Estimates, from a fitted model

Columns: ML-estimated band gap [eV]; ML-estimated low-frequency dielectric constant; ML-estimated high-frequency dielectric constant
In0.06Ga0.94CuSe2 = 1.62 10.6 7.7
YB(SbO4)2 = 3.63 10.8 3.50
K4(SnSe5)3 = 1.85 11.1 6.3
Sn0.2Pb0.8O = 1.99 20.1 6.4
Rb5.88Ag0.12MnSe4 = 2.42 7.2 3.59
Rb0.98K0.02ClO3 = 7.75 5.2 2.37
MgIn2Ag3SbS7 = 1.97 16.8 6.9
Bi2SeBr2O11 = 3.79 18.4 4.22
Pb0.99Ca0.01HfO3 = 3.56 110 5.6
AgCuHgGeS4 = 1.42 13.1 7.9
Al2Ni0.94Co0.06O4 = 3.53 8.3 3.23
ErAs2BiO8 = 3.74 19.9 4.07
La2Co1.92Cu0.08Se2O3 = 1.42 20.1 6.0
ZnN (Pbca, #61) = 1.73 14.8 7.5
Rb3Cr7W2Se6O30 = 2.64 9.9 3.80
La(BrO3)3 = 5.34 8.8 3.44
S0.01Te0.99 = 0.37 38.9 25.0
V2Tl4S11 = 1.52 16.7 6.9
Ba3Ag2(GeSe4)2 = 1.90 13.1 6.6
Li3CaSnN3 = 2.47 15.3 5.1
Cu0.3948Tl0.0252Bi2Se3 = 0.66 54 17.1
TaCu3S3.2Se0.8 = 2.65 6.4 5.7
Cs0.92Rb0.08 (Im-3m) = 3.43 4.04 3.61
Nd0.82Ba1.18MnO4 (I4/mmm) = 1.33 19.2 5.1
Na2PtS2 = 1.52 11.4 5.4
SmZn3P3 = 0.59 20.5 12.3
Ba0.98Sr0.02V2SeO8 = 2.33 13.4 4.16
MnPb9O20 = 1.70 20.9 6.6
Na2MnSeS4 = 1.84 10.2 5.3
Rb4SrV2S8 = 2.01 9.0 4.30
In0.7Ga0.43As0.3P0.57 = 1.17 14.0 10.7
Li2Pt(BrO3)6 = 2.86 7.4 3.81